Output of a DFT surrogate for real and hypothetical materials:

We ran ML-DFT-r2SCAN on Sc$_2$Cu$_2$O$_5$ (scandium copper oxide) (space group Pnma, orthorhombic) and found that its m$_e$* is 6.7 m₀.

We ran ML-DFT-r2SCAN on Zn2(SeO3)F2 (space group Pnma) and found that its m$_e$* is 2.38 m₀.

When MgFeF$_5$ (magnesium iron fluoride) (space group C2/c, monoclinic) is calculated with ML-r2SCAN+U, the m$_e$* is 34 m₀.

When Na$_6$VBr$_6$Cl$_2$ (space group Fm$\bar{3}$m, cubic) is calculated with ML-r2SCAN+U+rVV10, the m$_e$* is 1.91 m₀.

When Li$_2$Sn$_2$F$_7$ (lithium tin fluoride) (space group R3m, rhombohedral) is calculated with ML-DFT-r2SCAN, the m$_e$* is 1.83 m₀.

We ran ML-DFT-r2SCAN on Cs$_4$HfO$_4$ (cesium hafnium oxide) (space group P$\bar{1}$, triclinic) and found that its m$_e$* is 0.49 m₀.

We ran ML-DFT-r2SCAN on Ba$_2$Bi$_4$PbO$_9$ (barium bismuth lead oxide) (space group P2$_1$/c, monoclinic) and found that its m$_e$* is 0.84 m₀.

When K$_2$CaNiF$_6$ (potassium calcium nickel fluoride) (space group P4/mmm, tetragonal) is calculated with ML-r2SCAN+U, the m$_e$* is 9.8 m₀.